A fitted model's guesses for known or invented materials (not calculations).

ML-r²SCAN+rVV10 run on Pt(111) on TaN-ended TaN(0001) (ε-TaN structure) (remark: this method failed a lab check) finished: work of separation W_sep = 2.6 J/m2
ML-r²SCAN+rVV10 run on Fe(110) on Al-ended AlB2(10−14) (aluminium diboride structure) (remark: this method failed a lab check) finished: work of separation W_sep = 3.5 J/m2
ML-r²SCAN+rVV10 run on interface between CuAu (101) and lithium oxide (111) (remark: this method failed a lab check) finished: work of separation W_sep = 0.7 J/m2
ML-r²SCAN+rVV10 run on interface between ruthenium (0001) and dititanium nitride (110) (remark: this method failed a lab check) finished: work of separation W_sep = 4.1 J/m2
ML-r²SCAN+rVV10 run on Tl(0001) on NbN(001) (rock salt structure) (remark: this method failed a lab check) finished: work of separation W_sep = 1.0 J/m2
ML-r²SCAN+rVV10 run on interface between tungsten (110) and sodium oxide (111) (remark: this method failed a lab check) finished: work of separation W_sep = 0.6 J/m2
ML-r²SCAN+rVV10 run on interface between vanadium (110) and C49-type titanium disilicide (111) (remark: this method failed a lab check) finished: work of separation W_sep = 4.4 J/m2
ML-r²SCAN+rVV10 run on interface between calcium (001) and magnesium fluoride (100) (remark: this method failed a lab check) finished: work of separation W_sep = 0.5 J/m2
ML-r²SCAN+rVV10 run on interface between antimony (0001) and bismuth oxide (1̄01) (remark: this method failed a lab check) finished: work of separation W_sep = 0.3 J/m2
ML-r²SCAN+rVV10 run on interface between calcium (111) and lanthanum oxyorthosilicate (100) (remark: this method failed a lab check) finished: work of separation W_sep = 1.1 J/m2
ML-r²SCAN+rVV10 run on Re(0001) on S-ended Ti2SC(0001) (211 MAX structure) (remark: this method failed a lab check) finished: work of separation W_sep = 2.7 J/m2
ML-r²SCAN+rVV10 run on interface between CuAu (101) and Ti-ended calcium titanate (010) (remark: this method failed a lab check) finished: work of separation W_sep = 1.0 J/m2
ML-r²SCAN+rVV10 run on interface between gold (111) and zirconium monosilicide (210) (remark: this method failed a lab check) finished: work of separation W_sep = 2.6 J/m2
ML-r²SCAN+rVV10 run on interface between palladium (111) and palladium silicide (101̄1) (remark: this method failed a lab check) finished: work of separation W_sep = 3.2 J/m2
ML-r²SCAN+rVV10 run on interface between Cu₃Au (111) and yttrium fluoride (111) (remark: this method failed a lab check) finished: work of separation W_sep = 0.5 J/m2
ML-r²SCAN+rVV10 run on interface between rhodium (001) and B-ended ditungsten boride (001) (remark: this method failed a lab check) finished: work of separation W_sep = 5.3 J/m2
ML-r²SCAN+rVV10 run on Na(110) on YF3(010) (β-YF3 structure) (remark: this method failed a lab check) finished: work of separation W_sep = 0.3 J/m2
ML-r²SCAN+rVV10 run on Ta(110) on BeO(11−20) (wurtzite structure) (remark: this method failed a lab check) finished: work of separation W_sep = 1.2 J/m2
ML-r²SCAN+rVV10 run on interface between titanium aluminide (101) and W-ended tungsten carbide (0001) (remark: this method failed a lab check) finished: work of separation W_sep = 4.6 J/m2
ML-r²SCAN+rVV10 run on interface between indium (101) and N-ended ditantalum nitride (0001) (remark: this method failed a lab check) finished: work of separation W_sep = 1.1 J/m2
ML-r²SCAN+rVV10 run on interface between CuZn (110) and V-ended trivanadium silicide (001) (remark: this method failed a lab check) finished: work of separation W_sep = 3.4 J/m2
ML-r²SCAN+rVV10 run on interface between indium (101) and yttrium oxyfluoride (0001) (remark: this method failed a lab check) finished: work of separation W_sep = 0.3 J/m2
ML-r²SCAN+rVV10 run on interface between scandium trialuminide (111) and sodium tantalate (120) (remark: this method failed a lab check) finished: work of separation W_sep = 1.0 J/m2
ML-r²SCAN+rVV10 run on interface between copper (001) and hafnium carbide (110) (remark: this method failed a lab check) finished: work of separation W_sep = 3.7 J/m2